compound  theory  remark  electron barrier [eV]
MoNi₄ contact on BP(001)  ML-r2SCAN with HSE06 band edges  this method failed a lab check  1.3